Surrogate-model predictions

Ga2MgTi4Zn (Pm-3m) by ML-r²SCAN → interband ε2 (1.5 eV) 26.7
IrMgSc2 (P4/mmm) by ML-r²SCAN → interband ε2 (1.5 eV) 19.5